Within ML-r2SCAN+rVV10, tetragonal ordered Cd0.75Zn0.25Te (space group #121) is found to have a phonon free energy at 298 K of -63 meV atom⁻¹. Within ML-r²SCAN, orthorhombic Cu7PSe6 (space group #33) is found to have a phonon free energy at 298 K of -35 meV atom⁻¹. monoclinic Ca2Zn3Au (space group #7) was studied in ML-r²SCAN, where its phonon free energy at 298 K equals -46 meV atom⁻¹. Within ML-r2SCAN+rVV10, tetragonal Ag2ScGaSe4 (space group #121) is found to have a phonon free energy at 298 K of -50 meV atom⁻¹. Ho3CuSnS7 (space group P63) was studied in ML-r²SCAN, where its phonon free energy at 298 K equals -17 meV atom⁻¹. trigonal barium aluminum silicate (space group #165) was studied in ML-r²SCAN, where its phonon free energy at 298 K equals 67 meV atom⁻¹. Within ML-r²SCAN, rhombohedral Ra2HfOS3 (space group #146) is found to have a phonon free energy at 298 K of -27 meV atom⁻¹. rhombohedral CoScN2 (space group #166) was studied in ML-r²SCAN, where its phonon free energy at 298 K equals 62 meV atom⁻¹.